Machine-learning estimates, not calculations

compound  symmetry  system  functional  remark  result
rhombohedral LaAlO3  R-3c  Ta on Al's site next to interstitial K  ML-HSE06  -  pairing energy (Ta<sub>Al</sub><sup>+</sup> + K<sub>i</sub><sup>+</sup> -> (Ta<sub>Al</sub>-K<sub>i</sub>)<sup>2+</sup>, isolated defects minus complex) -0.01 eV
quartz (SiO<sub>2</sub>)  P3<sub>2</sub>21, no. 154  defect pair of O-site C and interstitial Be  ML-estimated HSE06  shallow levels aren't counted  (−/0) defect level above the top of the valence band 6.92 eV
2H-MoS<sub>2</sub>  P6<sub>3</sub>/mmc, no. 194  defect pair of Mo-site Ga and interstitial K  ML-estimated HSE06  shallow levels aren't counted  (−/0) defect level above the top of the valence band 0.2 eV
InGaZnO<sub>4</sub>  P2/m, no. 10  defect pair of In-site Y and an O interstitial, ordered alloy phase  ML-predicted HSE06  -  pairing energy (Fermi energy at the conduction band edge, isolated defects minus complex) 0.52 eV
monoclinic ZrO<sub>2</sub>  P2<sub>1</sub>/c, no. 14  defect pair of Zr-site Lu and O-site N  ML-HSE06  -  pairing energy (Lu<sub>Zr</sub><sup>-</sup> + N<sub>O</sub><sup>4+</sup> -> (Lu<sub>Zr</sub>-N<sub>O</sub>)<sup>3+</sup>, isolated defects minus complex) 1 eV
baddeleyite-type HfO<sub>2</sub>  -  defect pair of Hf-site Re and interstitial Li  surrogate HSE06  shallow levels aren't counted  (2+/3+) defect level above the top of the valence band 2.38 eV
monoclinic Ga<sub>2</sub>O<sub>3</sub>  -  defect pair of Ga-site B and Ga-site Ti  ML-estimated HSE06  -  pairing energy (Fermi energy at the conduction band edge, isolated defects minus complex) 0.14 eV
c-Si  -  defect pair of a substitutional S impurity and interstitial Na  ML-predicted HSE06  -  pairing energy (S<sub>Si</sub><sup>+</sup> + Na<sub>i</sub><sup>+</sup> -> (S<sub>Si</sub>-Na<sub>i</sub>)<sup>2+</sup>, isolated defects minus complex) -0.14 eV
theta-Al<sub>2</sub>O<sub>3</sub>  C2/m, no. 12  defect pair of O-site P and interstitial H  surrogate HSE06  -  pairing energy (P<sub>O</sub><sup>-</sup> + H<sub>i</sub><sup>-</sup> -> (P<sub>O</sub>-H<sub>i</sub>)<sup>2-</sup>, isolated defects minus complex) -0.36 eV
beta-Si3N4  P63/m  interstitial Be next to interstitial C  ML-predicted HSE06  -  pairing energy (Be<sub>i</sub><sup>0</sup> + C<sub>i</sub><sup>0</sup> -> (Be<sub>i</sub>-C<sub>i</sub>)<sup>0</sup>, isolated defects minus complex) 4.06 eV
3C-SiC  -  defect pair of C-site B and C-site Mg  surrogate HSE06  -  pairing energy (B<sub>C</sub><sup>-</sup> + Mg<sub>C</sub><sup>+</sup> -> (B<sub>C</sub>-Mg<sub>C</sub>)<sup>0</sup>, isolated defects minus complex) 1.17 eV
quartz-type GeO<sub>2</sub>  -  defect pair of Ge-site Mg and Ge-site Ti  ML-estimated HSE06  -  pairing energy (Mg<sub>Ge</sub><sup>2+</sup> + Ti<sub>Ge</sub><sup>0</sup> -> (Mg<sub>Ge</sub>-Ti<sub>Ge</sub>)<sup>2+</sup>, isolated defects minus complex) 0.59 eV
bixbyite In2O3  Ia-3  Hf on In's site next to a vacancy of In  ML-estimated HSE06  -  pairing energy (Hf<sub>In</sub><sup>+</sup> + V<sub>In</sub><sup>+</sup> -> (Hf<sub>In</sub>-V<sub>In</sub>)<sup>2+</sup>, isolated defects minus complex) 0.15 eV
zinc blende BAs  -  diffusion of the La<sub>B</sub>-V<sub>B</sub> complex, -3 charge state  ML-estimated HSE06  -  migration barrier 4.08 eV
ZnS  F-43m  Hf migration by the interstitial mechanism, zinc-blende, charge 0  surrogate HSE06  -  migration barrier 1.38 eV
C  Fd-3m  Ge on C's site next to interstitial K  estimated HSE06  shallow levels aren't counted  (−/+) defect level above the top of the valence band 5.26 eV
alpha-SnO  P4/nmm, no. 129  defect pair of Sn-site K and Sn-site La  ML-estimated HSE06  shallow levels aren't counted  (2−/0) defect level above the top of the valence band 0.61 eV
zircon-type ZrSiO<sub>4</sub>  -  defect pair of Si-site Na and a Zr vacancy  surrogate HSE06  -  pairing energy (Na<sub>Si</sub><sup>-</sup> + V<sub>Zr</sub><sup>4-</sup> -> (Na<sub>Si</sub>-V<sub>Zr</sub>)<sup>5-</sup>, isolated defects minus complex) 0.4 eV
zinc blende SiGe  F-43m, no. 216  defect pair of Si-site Be and interstitial Cr, ordered alloy phase  estimated HSE06  -  pairing energy (Be<sub>Si</sub><sup>2-</sup> + Cr<sub>i</sub><sup>2+</sup> -> (Be<sub>Si</sub>-Cr<sub>i</sub>)<sup>0</sup>, isolated defects minus complex) 1.69 eV
anatase TiO<sub>2</sub>  I4<sub>1</sub>/amd, no. 141  defect pair of Ti-site Ag and Ti-site Zr  ML-estimated HSE06  shallow levels aren't counted  (0/+) defect level above the top of the valence band 0.75 eV
HfSiO4  I41/amd  S on O's site next to Ta on Hf's site  ML-estimated HSE06  -  pairing energy (S<sub>O</sub><sup>0</sup> + Ta<sub>Hf</sub><sup>-</sup> -> (S<sub>O</sub>-Ta<sub>Hf</sub>)<sup>-</sup>, isolated defects minus complex) 0.85 eV
Cu<sub>2</sub>O  Pn-3m, no. 224  defect pair of Cu on the O site and Cu-site Re  ML-HSE06  shallow levels aren't counted  (+/2+) defect level above the top of the valence band 0.3 eV
ceria (CeO2)  Fm-3m  Mn on Ce's site next to interstitial F  ML-HSE06  shallow levels aren't counted  (0/+) defect level above the top of the valence band 0.89 eV
sinoite (Si<sub>2</sub>N<sub>2</sub>O)  -  defect pair of O-site F and interstitial Fe  ML-predicted HSE06  -  pairing energy (F<sub>O</sub><sup>-</sup> + Fe<sub>i</sub><sup>0</sup> -> (F<sub>O</sub>-Fe<sub>i</sub>)<sup>-</sup>, isolated defects minus complex) 0.74 eV